Predictions of a model fitted to DFT for possibly hypothetical materials.

Formula; Space group; Case; Functional; Remark; Result
Ba(110)/β-YF3-structured YF3(001); -; -; ML-r2SCAN+rVV10 with HSE06 band edges; -; electron barrier 2.2 eV
TiN(110) contact to monolayer h-BN; -; -; ML-r2SCAN+rVV10 with HSE06 band edges; this method failed a lab check; electron barrier 1.4 eV
SrLa2O4; Cc, monoclinic; O_i diffusion, ion charge: -2, path: the easiest; ML-r2SCAN on a learned potential's paths; -; migration barrier 0.9 eV
CaMgRh2O5; Cc, monoclinic; -; ML-HSEsol; without LO-TO splitting; highest zone-center phonon frequency 666 cm⁻¹
CuAl2PN4; P42/m; P on N's site; ML-HSE; further charges may be stable; transition level above valence band (0/-1) 3.0 eV
Zn2MnFeS4; I-4, tetragonal; -; ML-HSE; -; estimated band gap 2.5 eV
MgBeIrPd(112); I4cm, tetragonal; -; ML-r²SCAN; -; surface energy 1.9 J/m²
a-(SnO2)0.701(La2O3)0.149(P2O5)0.149; -; -; ML-r2SCAN with HSE06's shift; "a learned potential made the glass; this method failed a lab check"; estimated Tauc gap 3.8 eV
film of RuO2(100) on cubic CuI(110); -; -; ML-r2SCAN+rVV10; this method failed a lab check; work of separation 0.6 J/m²
amorphous Ge22Ga17Te40Se21; -; -; ML-r2SCAN+rVV10; a learned potential made the glass; density 5.1 g/cm³
a-Si12C39O7H42 (at.%, mass density 1.902 g cm⁻³); -; -; ML-r2SCAN+rVV10; a learned potential made the glass; formation energy -0.3 eV/atom
ScMn7Fe3C4; Pm-3m; (110) surface; ML-r²SCAN; -; work function 3.9 eV